Estimates from a network trained on simulations:

VNi3Rh2 in P4/mmm | ML-DFT-r2SCAN | optical reflectivity R at 650 nm 72.7 %
Bi1 H6 Ir1 K2 in P-3m1 | ML-r²SCAN shifted to the HSE06 gap | refractive index in the long-wavelength limit 2.07
BaLaNbO5 in P1 | ML-DFT-r2SCAN | predicted V(dE_g/dV) 1.13 eV
Fe5 Pd1 W4 in P4/mmm | ML-DFT-r2SCAN | N(E_F) including spin-orbit coupling 0.596 per eV per atom
amorphous Ge46Te44Se10 | ML-r²SCAN+rVV10 (remark: a learned potential made the glass) | CN_avg 2.9
Ca2AlN2Cl in Pnma | ML-DFT-HSE06 | reflectance R (hν < E_g) 0.116
YPd4Ga6 in P-6m2 | ML-DFT-r2SCAN | lowest bare plasma energy over all polarisations 4.48 eV
Ag2 Cd1 P2 S6 in C2/c | ML-DFT-HSE06 | predicted smallest direct band-gap energy E_g,dir 3.16 eV
Mg1 Pd1 Se3 Th1 in Cmcm | ML-r²SCAN+rVV10 shifted to the HSE06 gap | absorption threshold for vertical transitions at α = 1 μm⁻¹ 1.44 eV
Cl1 O1 Ti1 in Pmmn | ML-r²SCAN+U+rVV10 | c-axis hole mass m_h,c 20.8 m_e
As1 F2 O4 Sb2 in P1 | ML-r²SCAN+U | bandgap pressure coefficient α_P -90 meV/GPa
Br6 Ir1 La1 in C2 | ML-r²SCAN+rVV10 shifted to the HSE06 gap | absorption threshold for vertical transitions at α = 1 μm⁻¹ 3.26 eV
BaSrSb4 in Pm | ML-r²SCAN+rVV10 | Debye temperature from the mean phonon frequency 182 K
Cs1 Rb1 S3 Zr1 in C2/c | ML-r²SCAN+rVV10 | predicted smallest direct band-gap energy E_g,dir 2.36 eV
Ag1 Ba1 Sn1 in P-6m2 | ML-DFT-r2SCAN | elastic stiffness C33 46 GPa
Mg1 Ta3 in R-3m | ML-DFT-r2SCAN | elastic stiffness C13 76 GPa
Ru(10-11)/AgAlTe2(101) interface | ML-r²SCAN+rVV10 | interface dipole potential step ΔV 0.36 eV
Co2 Zn1 in I4/mmm | ML-DFT-r2SCAN | elastic stiffness C33 203 GPa
Cl2 I1 in P-1 | ML-r²SCAN+SOC | linear spin-splitting coefficient for holes 0.0000 eV Å
Ca2HfZr10P6 in Cmmm | ML-DFT-r2SCAN | solar absorptance of an opaque sample 47.4 %
ScS(100) on cubic CdSe(111)A | ML-r²SCAN+rVV10 with HSE06 band edges (remark: this method failed a lab check) | hole injection barrier 1.80 eV
Fe6 Ga1 Ge4 Si3 Y2 in Pmmm | ML-DFT-r2SCAN | ρλ along the worst axis 56 ×10⁻¹⁶ Ω m²
Ba1 Li2 Se4 Sn1 in I-42m | ML-DFT-HSE06 | magnetic moment per atom 0.000 μB/atom
Au2 Ge3 Ni2 in C2/m | ML-DFT-r2SCAN | cohesive energy E_c 4.03 eV/atom